Surrogate-model predictions for possibly hypothetical materials (not calculations).

According to ML-GGA-PBEsol, TiWAs4 in No. 8 has a ρ(300 K) of 56 uOhm cm.
According to an ML model of the study of adsorption in HSE06+D4 (starting from r²SCAN's structures), a (101)-oriented surface of BaAl2HfO6 in No. 1 has an energy change on fluorine adsorption using the HSE06 hybrid functional with Grimme's D4 dispersion of 0.18 eV.
At the ML-r²SCAN+rVV10 level, a (105)-oriented surface of Zn4SbPI2 in No. 121 shows a specific surface energy of 0.48 J m-2.
At the ML-r²SCAN+rVV10 level, bilayer HgSe2 (remark: this method failed a lab check) shows a W_sep of 0.366 J m-2.
According to ML-r²SCAN, a-AlO1.15N0.24 (remark: a learned potential made the glass) has a zero-frequency dielectric constant of 8.9.
At the ML-HSE level, CsZn2RhSb3O11(OH) in No. 2 shows a predicted band gap Eg of 2.53 eV.
According to ML-HSE06 with spin–orbit coupling, the In0.25Ga0.75As0.3125P0.6875/Al0.6875Ga0.3125As heterojunction (substrate: GaAs(001)) (remark: this method failed a lab check) has a valence band step from Al0.6875Ga0.3125As to In0.25Ga0.75As0.3125P0.6875 of 0.11 eV.
According to ML-r²SCAN, a (011)-oriented surface of Ba2ScTaO6 in No. 14 has an E_ads of NH3 (r2SCAN) of -0.98 eV.